Learned estimates of DFT results (not first-principles results):

When non-crystalline Si27.3K9.6Al1.5O61.6 is calculated with ML-r2SCAN+rVV10 (remark: a learned potential made the glass), the density is 2.2 g/cm³. When a-NiCuTi (atomic ratio Ni:Cu:Ti = 83:12:5) is calculated with ML-r²SCAN (remark: a learned potential made the glass), the density is 8.8 g/cm³. We ran ML-r2SCAN+rVV10 on amorphous Zn43Ga38Zr19 oxide (remark: a learned potential made the glass) and found that its density is 5.4 g/cm³. When amorphous Fe53Co27P15C5 is calculated with ML-r²SCAN (remark: a learned potential made the glass), the density is 7.5 g/cm³. When non-crystalline GeTeS (atomic ratio Ge:Te:S = 20:41:39) is calculated with ML-r2SCAN+rVV10 (remark: a learned potential made the glass), the density is 4.2 g/cm³. We ran ML-r2SCAN+rVV10 on non-crystalline Sn23Zn11.3Ga3.4O62.3 (remark: a learned potential made the glass) and found that its density is 6.3 g/cm³. We ran ML-r2SCAN+rVV10 on non-crystalline GeAsS (atomic ratio Ge:As:S = 36:33:31) (remark: a learned potential made the glass) and found that its density is 4.1 g/cm³. When amorphous Si93La7 oxynitride with 21% N is calculated with ML-r2SCAN+rVV10 (remark: a learned potential made the glass), the density is 2.8 g/cm³. When non-crystalline Hf22.6Nb6Ta3.2O68.2 is calculated with ML-r2SCAN+rVV10 (remark: a learned potential made the glass), the density is 8.3 g/cm³. When amorphous Al66Mg28Ti6 oxide is calculated with ML-r2SCAN+rVV10 (remark: a learned potential made the glass), the density is 3.1 g/cm³. We ran ML-r2SCAN+rVV10 on non-crystalline SnSe (atomic ratio Sn:Se = 12:88) (remark: a learned potential made the glass) and found that its density is 4.4 g/cm³. When non-crystalline Ti23.5Si8.4Al1.7O66.4 is calculated with ML-r2SCAN+rVV10 (remark: a learned potential made the glass), the density is 3.4 g/cm³. We ran ML-r2SCAN+rVV10 on non-crystalline Ti27.8P3.6Ge1.3O67.3 (remark: a learned potential made the glass) and found that its density is 3.7 g/cm³. We ran ML-r2SCAN+rVV10 on non-crystalline La18.32Ti10.26Zr7.33Sr0.73O63.37 (remark: a learned potential made the glass) and found that its density is 5.5 g/cm³. When non-crystalline Hf19.3Mg7.7Nb4.6Si3.5O64.9 is calculated with ML-r2SCAN+rVV10 (remark: a learned potential made the glass), the density is 7.0 g/cm³. We ran ML-r2SCAN+rVV10 on non-crystalline Zr12.3Al10.9Hf8.4Si3.5O64.9 (remark: a learned potential made the glass) and found that its density is 5.6 g/cm³. When non-crystalline Hf–Al–O–N (36 at.% Hf, 1.9 at.% Al, 36.6 at.% O and 25.5 at.% N) is calculated with ML-r2SCAN+rVV10 (remark: a learned potential made the glass), the density is 9.8 g/cm³. We ran ML-r2SCAN+rVV10 on non-crystalline In26.3Zn8.1Sn6.1O59.6 (remark: a learned potential made the glass) and found that its density is 6.7 g/cm³. When non-crystalline Sn18.8Al11.2Ga6.2O63.8 is calculated with ML-r2SCAN+rVV10 (remark: a learned potential made the glass), the density is 5.6 g/cm³. We ran ML-r2SCAN+rVV10 on non-crystalline B15.4Si12.4Y9.8O62.5 (remark: a learned potential made the glass) and found that its density is 3.1 g/cm³. When non-crystalline Si–Ba–Zr–O–N (24.1 at.% Si, 10 at.% Ba, 6 at.% Zr, 38.9 at.% O and 20.9 at.% N) is calculated with ML-r2SCAN+rVV10 (remark: a learned potential made the glass), the density is 4.0 g/cm³. When non-crystalline MgTe (atomic ratio Mg:Te = 62:38) is calculated with ML-r2SCAN+rVV10 (remark: a learned potential made the glass), the density is 3.6 g/cm³. When non-crystalline Al17.1Nb16.4O66.6 is calculated with ML-r2SCAN+rVV10 (remark: a learned potential made the glass), the density is 4.0 g/cm³. We ran ML-r2SCAN+rVV10 on non-crystalline Te20Ti10.2La3.7O66 (remark: a learned potential made the glass) and found that its density is 5.2 g/cm³.